Within ML-r²SCAN, SbMgMoO6 (P42nm) is found to have an estimated VBM–CBM gap of 0.97 eV.
Within ML-r2SCAN+rVV10, LiInCa2Br6 (P1) is found to have an estimated VBM–CBM gap of 3.75 eV.
ScBeBr6 (R-3m) was studied in ML-r2SCAN+U+rVV10, where its estimated VBM–CBM gap equals 0.00 eV.
Within ML-r2SCAN+rVV10, Ca3PbSe4 (P-4n2) is found to have an estimated VBM–CBM gap of 1.55 eV.